Approximate values: calculated results with some random noise added.

Approximate r2SCAN puts the upper-bound migration barrier for 3D percolation for diffusion of interstitial Zr in α-quartz germanium oxide (+2 charge state) (remark: At the highest saddle the closed shell isn't the lowest electronic state) at 2.35 eV.
For diffusion of interstitial Li in ordered ferroelectric hafnium zirconate (+1 charge state), approximate r2SCAN gives the (0 1 0) in-plane migration barrier (upper bound) as about 1.6 eV.
The short answer is that the approximate r2SCAN upper-bound migration barrier for 3D percolation for diffusion of interstitial Ag in monoclinic hafnium dioxide (+2 charge state, unpaired electrons: 1) is about 2.7 eV.
Method: approximate r2SCAN; property: upper-bound migration barrier for 3D percolation; structure: vacancy-mediated Ca diffusion on the Al sublattice in corundum aluminium oxide (-4 charge state) (remark: 2 of the search's elastic bands or relaxations gave no result, which could hide a lower path; The guest and the vacancy have formal charges of one sign, so they may repel, and be kept together only by the definition); value: about 2.42 eV.
We report the approximate r2SCAN upper-bound migration barrier for 3D percolation for diffusion of interstitial C in monoclinic zirconium oxide (-2 charge state) as 2.3 eV.
Approximate r2SCAN | C migration by the interstitial mechanism in InGaAs2 (P-4m2, ordered zinc-blende, charge 0, unpaired electrons: 2) (remark: The search reached its limit of time before it had tried every likely hop, so a lower path is likelier than usual; In r2SCAN, with 0 unpaired electrons, a form that isn't compact lies up to 0.2 eV below the one that the barrier counts from; In r2SCAN, at the highest saddle, a mostly filled level lies 0.22 eV above the host's conduction edge, so with that method's gap the defect may not hold this charge there; In HSE06 the form with 0 unpaired electrons is 0.08 eV lower, and its own barrier is 0.68 eV) | upper-bound migration barrier for 3D percolation | about 1.85 eV
Using approximate r2SCAN, we find that the upper-bound migration barrier for 3D percolation for Ga migration by the interstitial mechanism in La2O3 (P-3m1, hexagonal, charge +1) is about 1.94 eV.
At the approximate r2SCAN level, the upper-bound migration barrier for 3D percolation for diffusion of interstitial Pt in zircon-type ZrSiO$_4$ (+2 charge state) is about 2.6 eV.
In the approximate r2SCAN description of diffusion of interstitial Mo in orthorhombic yttrium(III) fluoride (+2 charge state, unpaired electrons: 2), the upper-bound migration barrier for 3D percolation is 2.1 eV.
Within the approximate r2SCAN approximation, the (1 0 0) in-plane migration barrier (upper bound) for diffusion of interstitial Hf in θ-aluminium oxide (+4 charge state) (remark: The lowest form distorts the whole of the smaller supercell, so paths through it had only the larger one's lighter search; In r2SCAN a form with the displaced host atom further from the guest, or the host further rearranged, lies up to 0.3 eV below the lowest compact form) takes the value about 2.8 eV.
